Q: What does ML-DFT (r2SCAN) give for As2 Pd3 Ta3 Zr4 (P4/mmm)?
A: The stiffness coefficient c33 is 232 GPa.